Estimated by a model fitted to DFT

1. Fm-3m Co2FeAl(110) on Fm-3m Ir2P(100): ML-r²SCAN+rVV10 separation work 5.3 J m-2
2. P-62m TaN(10-10) on Fm-3m ZrB12(111): ML-r²SCAN+rVV10 separation work 5.2 J m-2